Fm-3m Al (100)/P63/mmc Ru (0001) interface, fit 4 | ML-r2SCAN+rVV10 | work function difference (Al minus Ru) -0.84 eV